{"formula": "ClNTh", "sg": "P4/nmm, no. 129", "case": "La dopant on a Th site (LaTh), in the growth that favours it most", "xc": "ML-r2SCAN+rVV10 with HSE06 band edges", "remark": "further charges may be stable", "formation energy ΔEf with the Fermi level at the center of the bandgap [eV]": 0.39}